Machine-learning estimates, not calculations

ML-estimated r2SCAN+rVV10 predicts that Pnma YScO3(110) on Fd-3m Si(110) has an ideal work of separation of 1.72 J/m2. ML-estimated r2SCAN+rVV10 predicts that PtSn₂ (110) on a δ-NbN (100) substrate has an ideal work of separation of 1.42 J/m2. ML-estimated r2SCAN+rVV10 gives P3121 IrGe4(0001) on F-43m SiC(111)B (remark: this method failed a lab check: work of separation) an ideal work of separation of 3.11 J/m2. ML-estimated r2SCAN+rVV10 predicts that nickel diantimonide (010) on an indium fluoride (011̄2) substrate (remark: this method failed a lab check: work of separation) has an ideal work of separation of 0.69 J/m2. ML-estimated r2SCAN+rVV10 gives HoHg (100) on a niobium monoboride (111) substrate an ideal work of separation of 3.44 J/m2. ML-estimated r2SCAN+rVV10 predicts that gallium fluoride (011̄2) on a lead bromide (001) substrate has an ideal work of separation of 0.32 J/m2. ML-estimated r2SCAN+rVV10 gives NdCd (111) on a beryllium carbide (111) substrate (remark: this method failed a lab check: work of separation) an ideal work of separation of 1.42 J/m2. ML-estimated r2SCAN+rVV10 predicts that magnesium (0001) on a NbAu₂ (112̄0) substrate has an ideal work of separation of 2.68 J/m2. ML-estimated r2SCAN+rVV10 predicts that silica (101) [P4₁2₁2] on a hexagonal cadmium selenide (0001)A substrate has an ideal work of separation of 1.39 J/m2. ML-estimated r2SCAN+rVV10 gives I41/amd ScVO4(101) on R-3m NaScO2(10-14) an ideal work of separation of 1.09 J/m2. ML-estimated r2SCAN+rVV10 predicts that gallium (111) on a Sr₂SnS₄ (100) substrate (remark: this method failed a lab check: work of separation) has an ideal work of separation of 0.76 J/m2. ML-estimated r2SCAN+rVV10 predicts that trimolybdenum silicide (100) on a barium molybdate (001) substrate (remark: this method failed a lab check: work of separation) has an ideal work of separation of 1.1 J/m2. ML-estimated r2SCAN+rVV10 gives Zr₅Te₄ (110) on a tantalum nitride (112̄0) [P6̄m2] substrate an ideal work of separation of 1.98 J/m2. ML-estimated r2SCAN+rVV10 gives Nb₃Te (111) on a silicon (111) substrate (remark: this method failed a lab check: work of separation) an ideal work of separation of 3.73 J/m2. ML-estimated r2SCAN+rVV10 gives lutetium (101̄1) on a V₃S (100) substrate an ideal work of separation of 3.31 J/m2. ML-estimated r2SCAN+rVV10 predicts that NdZn (111) on a CaCd₂Sb₂ (0001) substrate (remark: this method failed a lab check: work of separation) has an ideal work of separation of 1.75 J/m2. ML-estimated r2SCAN+rVV10 predicts that a copper (001) coating on Sn-terminated strontium stannate (010) (remark: this method failed a lab check: a work of adhesion's change between two substrates) has an ideal work of separation of 1.7 J/m2. ML-estimated r2SCAN+rVV10 gives Mo₅Ge₃ (101) on a manganese sulfide (100) substrate (remark: this method failed a lab check: work of separation) an ideal work of separation of 1.65 J/m2. ML-estimated r2SCAN+rVV10 gives platinum digermanide (101) on a potassium bromide (110) substrate (remark: this method failed a lab check: work of separation) an ideal work of separation of 0.38 J/m2. ML-estimated r2SCAN+rVV10 predicts that R-3m NaLuS2(0001) on R3m InSe(0001) has an ideal work of separation of 0.25 J/m2. ML-estimated r2SCAN+rVV10 predicts that P4/nmm ZrS(001) on I4/mmm Sr4As2O(001) (remark: this method failed a lab check: work of separation) has an ideal work of separation of 0.47 J/m2. ML-estimated r2SCAN+rVV10 gives a niobium (110) coating on palladium silicide (112̄1) (remark: this method has passed no lab check, and failed one on pairs that react) an ideal work of separation of 3.75 J/m2. ML-estimated r2SCAN+rVV10 gives VIr₃ (100) on a zirconium nitride (100) substrate an ideal work of separation of 3.57 J/m2. ML-estimated r2SCAN+rVV10 predicts that copper dialuminide (101) on a NbAu₂ (101̄0) substrate has an ideal work of separation of 3.75 J/m2.